Learned estimates of DFT results (not first-principles results).

Calculations on the (102) surface of In2SiS (I-42d) with ML-r²SCAN+rVV10 yield a surface energy γ of 0.73 J/m2.

Calculations on the (001) surface plane of Sr5Bi3O11 (No. 38) with ML-r²SCAN+rVV10 yield a surface energy γ of 0.75 J/m2.

Calculations on the (10-10) surface of HfPd3 (P63/mmc) with ML-DFT-r2SCAN yield a surface energy γ of 1.96 J/m2.

With ML-DFT-r2SCAN, we obtain for the (321) surface plane of Zr4ZnRu6Pb6 (No. 229) a surface energy γ of 1.13 J/m2.